* AgHg₈Sb₄ (space group P1̄): ML-r2SCAN density 10.1 g/cm³